A fitted model's guesses for materials that may not exist.

According to ML-DFT (r2SCAN), orthorhombic La2GaSiMoRh3 (Imma, no. 74) has a plasma frequency of 2.73 eV.

According to ML-DFT (r2SCAN), hexagonal Ba5Ga5Si (P-6m2, no. 187) has a plasma frequency of 2.17 eV.

At the ML-DFT (r2SCAN) level, Nb2Fe20Si9Te2S (P21/m) shows a plasma frequency of 1.84 eV.

According to ML-DFT (r2SCAN), monoclinic ZrSb4Pt2Se3 (P21/c, no. 14) has a plasma frequency of 2.07 eV.

At the ML-DFT (r2SCAN) level, CaAl11V2Ni10Au (Pmmn) shows a plasma frequency of 2.75 eV.

At the ML-DFT (r2SCAN) level, rhombohedral Sc4PdRu2In (R-3m, no. 166) shows a plasma frequency of 4.03 eV.

At the ML-DFT (r2SCAN) level, tetragonal Ti2Pt2Zn (P4/mbm, no. 127) shows a plasma frequency of 3.80 eV.

At the ML-r²SCAN+rVV10 level, triclinic Ac2La2SbTe4S (P1, no. 1) shows a plasma frequency of 1.90 eV.

According to ML-DFT (r2SCAN), cubic MgNbSc4 (F-43m, no. 216) has a plasma frequency of 1.93 eV.

At the ML-DFT (r2SCAN) level, Ca3Al21Bi3Rh10 (P-42m) shows a plasma frequency of 3.21 eV.

At the ML-DFT (r2SCAN) level, tetragonal ordered Mg1.5Zn0.5Sn (P4/n, no. 85) shows a plasma frequency of 5.02 eV.

At the ML-DFT (r2SCAN) level, trigonal HoVC (P3m1, no. 156) shows a ħω_p (r²SCAN) of 2.81 eV.

According to ML-DFT (r2SCAN), monoclinic Cs2Ga5 (C2/m, no. 12) has a plasma frequency of 2.47 eV.

According to ML-DFT (r2SCAN), rhombohedral LaNd2CuPd2 (R-3m, no. 166) has a plasma frequency of 3.73 eV.

According to ML-DFT (r2SCAN), trigonal YMgInGe2 (P3m1, no. 156) has a plasma frequency of 1.49 eV.

According to ML-DFT (r2SCAN), trigonal Ti4Ga2ON (P-3m1, no. 164) has a plasma frequency of 3.22 eV.